Estimated by a model fitted to DFT

crystal & theory & remark & work of separation W_sep [J/m^2] \\
\hline
film of Pm-3m Cu3Au (111) on P6_3mc PbI2 (0001) & ML-predicted r2SCAN+rVV10 & this method failed a lab check: work of separation & 0.43 \\